Estimates, from a fitted model

Each compound, then its ML-estimated formation enthalpy per atom [eV per atom]
CaBaSi₂O₆, -3.39
cubic CsSbO₃ [Pm-3m], -1.79
strontium sulphite, -2.45
ScNb₂, -0.03
Co₂FeV, -0.15
SnFeCaO₄F, -2.43
HoCo₀.₄Ni₀.₆O₂.₉₈₂, -2.62
Mg₃K₂P₂Cl₂O₁₄, -1.97
BaLi₂O₆RuSi, -2.47
Ga₂Nb, -0.32
Cd₂Ge, 0.01
Sn₂CeO₆, -2.53
V₃C₂, -0.58
MoSn2, -0.05
VMgKH₁₂O₁₀, -1.46
RuBaF₆, -2.86
CuCd2, -0.01
Mo₀.₇PbW₀.₃O₄, -1.84
Si₀.₁₈Sn₀.₈₂O₂, -2.14
Ga6Sn, -0.01
Pd₃FeO₄, -0.90
Tl₉Rb₁₆SbO₇, -0.82
cubic EuCl [F-43m], -2.13
Fe3Ag4, 0.21
K4CuAg2I8, -1.06
Ba5Hf2As6, -1.24